Estimated by a model fitted to DFT

Q: What does surrogate hybrid DFT (HSE06) give for a defect pair of a Bi-on-Si substitution and a Bi-on-C substitution in 3C-SiC (F-43m)?
A: The binding energy of the complex (isolated defects minus complex) for p-type limit, E_F = E_v is -0.86 eV.

Q: What does ML-hybrid DFT (HSE06) give for a defect pair of a Ni interstitial and an Y-on-Ga substitution in GaN (remark: shallow levels aren't counted)?
A: The (0/1+) donor level above the valence band is 1.87 eV.

Q: What does ML-estimated hybrid DFT (HSE06) give for a defect pair of a Cl interstitial and a substitutional B dopant in Si?
A: The binding energy of the complex (isolated defects minus complex) for neutral pair from neutral constituents is 1.84 eV.

Task: estimate the ML-estimated hybrid DFT (HSE06) result for a defect pair of a N interstitial and a Lu-on-Hf substitution in monoclinic HfO2 (remark: shallow levels aren't counted).
Answer: (1-/0) acceptor level below the conduction band 2.86 eV